Estimated by a model fitted to DFT

ML-r²SCAN+rVV10 gives Ta (100) on top of Zr3Al3C5 (0001) a work of separation of 3.15 J/m².
ML-r²SCAN+rVV10 predicts that Ag3Sn (100) on top of Ir (111) has a work of separation of 3.06 J/m².
ML-r²SCAN+rVV10 predicts that Sb2Te (0001) on top of CoPt (001) has a work of separation of 2.32 J/m².
ML-r²SCAN+rVV10 predicts that BaNb4O6 (001) on top of Ge (111) (remark: this method failed a lab check: work of separation) has a work of separation of 1.15 J/m².
ML-r²SCAN+rVV10 gives RuAl (110) on top of W5Si3 (110) a work of separation of 4.73 J/m².
ML-r²SCAN+rVV10 gives P-6m2 NbN(10-10) on Fd-3m ZrW2(100) a work of separation of 3.68 J/m².
ML-r²SCAN+rVV10 predicts that the interface between Rh (001) and N-ended ε-Fe2N-type Ta2N (0001) (remark: this method has passed no lab check, and failed one on pairs that react) has a work of separation of 3.39 J/m².
ML-r²SCAN+rVV10 predicts that Pb2ZrTiO6 (100) [perovskite (110)] on top of InGaP2 (100) [zincblende (110)] has a work of separation of 1.12 J/m².
ML-r²SCAN+rVV10 predicts that I4/mmm Gd2BiO2(101) on P63/mmc Re(10-10) has a work of separation of 2.14 J/m².
ML-r²SCAN+rVV10 gives I4/mcm RbN3(112) on Fm-3m NaBr(100) a work of separation of 0.25 J/m².
ML-r²SCAN+rVV10 gives P4/nmm InBi(001) on Fm-3m HfN(100) a work of separation of 1.14 J/m².
ML-r²SCAN+rVV10 predicts that ZnPdF6 (0001) on top of SeO2 (100) has a work of separation of 0.16 J/m².
ML-r²SCAN+rVV10 gives Ir3Ge7 (110) on top of CuAlTe2 (110) (remark: this method failed a lab check: work of separation) a work of separation of 1.54 J/m².
ML-r²SCAN+rVV10 gives NbRh3 (110) on top of AgLaOS (001) (remark: this method failed a lab check: work of separation) a work of separation of 2.48 J/m².
ML-r²SCAN+rVV10 gives hexagonal BN (0001) on top of Ca2SnO4 (111) a work of separation of 0.54 J/m².
ML-r²SCAN+rVV10 gives ScSe (100) on top of CaZnF4 (101) (remark: this method failed a lab check: work of separation) a work of separation of 1.08 J/m².
ML-r²SCAN+rVV10 gives VTc (110) on top of Tl (10-10) a work of separation of 2.15 J/m².
ML-r²SCAN+rVV10 gives P63/mmc Tm(0001) on P-3m1 SnS2(0001) (remark: this method failed a lab check: work of separation) a work of separation of 3.72 J/m².
ML-r²SCAN+rVV10 gives Be(0001) on YF3(010) (β-YF3 structure) (remark: this method failed a lab check: a work of adhesion's change between two substrates) a work of separation of 0.31 J/m².
ML-r²SCAN+rVV10 predicts that AlTi4N3 (0001) on top of Pt2Si (101) has a work of separation of 4.4 J/m².
ML-r²SCAN+rVV10 predicts that the interface between Al (001) and B-ended CuAl2-type Ta2B (001) (remark: this method has passed no lab check, and failed one on pairs that react) has a work of separation of 3.43 J/m².
ML-r²SCAN+rVV10 gives Cu3TaSe4 (110) on top of cubic ZnS (110) a work of separation of 0.75 J/m².
ML-r²SCAN+rVV10 predicts that Pnma Cr3C(011) on P63/mmc Ru(10-11) has a work of separation of 5.8 J/m².
ML-r²SCAN+rVV10 gives Ir (111) on top of Cr2AlC (0001) a work of separation of 6.2 J/m².